## Sr2Co3 in P-3m1
ML-r2SCAN+rVV10 results
plasma frequency: 3.3 eV

## Cr3Ni3Pd in Cmmm
ML-r2SCAN results
plasma frequency: 2.7 eV

## Sc5Se8 in C2/m
ML-r2SCAN results
plasma energy in r2SCAN: 1.9 eV

## YCu6Ga6 intermetallic in No. 71
ML-r2SCAN results
plasma frequency: 5.4 eV